Machine-learning estimates, not calculations

{"compound": "LiZnN (100)/ZrGeO4 (001) interface", "method": "ML-r²SCAN+rVV10", "work of interfacial separation [J/m^2]": 1.05}
{"compound": "Pm-3m AuZn(110) on P-6m2 MoP(10-11)", "method": "ML-r²SCAN+rVV10", "work of interfacial separation [J/m^2]": 2.69}
{"compound": "Cmcm CaTi2O4(001) on Fm-3m ScSb(100)", "method": "ML-r²SCAN+rVV10", "work of interfacial separation [J/m^2]": 1.22}
{"compound": "P21/m ZrSe3(001) on Pm-3m Ca3PN(110)", "method": "ML-r²SCAN+rVV10", "work of interfacial separation [J/m^2]": 0.98}
{"compound": "Pt3Sn (111)/Sc-terminated ScB2 (0001) stack", "method": "ML-r²SCAN+rVV10", "remark": "this method has passed no lab check, and failed one on pairs that react", "work of separation (WoS) [J/m^2]": 4.34}
{"compound": "ZnTiO3 (0001)/SiO2 (101) [P41212] interface", "method": "ML-r²SCAN+rVV10", "work of interfacial separation [J/m^2]": 2.14}
{"compound": "rhombohedral LaAlO3 (01-12)/ZnGeP2 (100) interface", "method": "ML-r²SCAN+rVV10", "work of interfacial separation [J/m^2]": 1.6}
{"compound": "Pm-3m PrHg(111) on Im-3m Mo(110)", "method": "ML-r²SCAN+rVV10", "work of interfacial separation [J/m^2]": 2.74}
{"compound": "P6222 TaGe2(0001) on P-31c Ti6O(0001)", "method": "ML-r²SCAN+rVV10", "work of interfacial separation [J/m^2]": 4.77}
{"compound": "Rh (110)/ZnTe (100) interface", "method": "ML-r²SCAN+rVV10", "remark": "this method failed a lab check: work of separation", "work of interfacial separation [J/m^2]": 2.04}
{"compound": "Pd4Se (001)/Bi2Ru2O7 (100) interface", "method": "ML-r²SCAN+rVV10", "work of interfacial separation [J/m^2]": 2.12}
{"compound": "R-3 Ba2BiSbO6(01-12) on P-3m1 Mg3Sb2(10-11)", "method": "ML-r²SCAN+rVV10", "work of interfacial separation [J/m^2]": 1.05}
{"compound": "Pm-3m YMg(111) on P-3m1 MgI2(0001)", "method": "ML-r²SCAN+rVV10", "remark": "this method failed a lab check: work of separation", "work of interfacial separation [J/m^2]": 0.42}
{"compound": "WN (0001)/YGe3 (010) interface", "method": "ML-r²SCAN+rVV10", "work of interfacial separation [J/m^2]": 4.6}
{"compound": "Au (100)/Ta2N (0001) interface", "method": "ML-r²SCAN+rVV10", "work of interfacial separation [J/m^2]": 4.7}
{"compound": "F-43m InAs(110) on P-3m1 CaMg2Bi2(0001)", "method": "ML-r²SCAN+rVV10", "work of interfacial separation [J/m^2]": 0.74}
{"compound": "Pd3S (110)/KBr (110) interface", "method": "ML-r²SCAN+rVV10", "remark": "this method failed a lab check: work of separation", "work of interfacial separation [J/m^2]": 0.81}
{"compound": "Sb2Te (0001)/SrNb6O16 (010) interface", "method": "ML-r²SCAN+rVV10", "remark": "this method failed a lab check: work of separation", "work of interfacial separation [J/m^2]": 0.45}
{"compound": "BaAg5 (0001)/Be (10-10) interface", "method": "ML-r²SCAN+rVV10", "work of interfacial separation [J/m^2]": 2.26}
{"compound": "Pb (111)/Li2O (111) stack", "method": "ML-r²SCAN+rVV10", "remark": "this method failed a lab check: a work of adhesion's change between two substrates", "work of separation (WoS) [J/m^2]": 0.35}
{"compound": "BaSb2O6 (10-11)/MgTe (11-20) interface", "method": "ML-r²SCAN+rVV10", "work of interfacial separation [J/m^2]": 0.77}
{"compound": "Im-3m Na(100) on Im-3m W(110)", "method": "ML-r²SCAN+rVV10", "work of interfacial separation [J/m^2]": 1.29}
{"compound": "Mg (0001)/Y2C (10-14) interface", "method": "ML-r²SCAN+rVV10", "work of interfacial separation [J/m^2]": 1.28}
{"compound": "tetragonal YSi2 (103)/CaHCl (001) interface", "method": "ML-r²SCAN+rVV10", "remark": "this method failed a lab check: work of separation", "work of interfacial separation [J/m^2]": 0.26}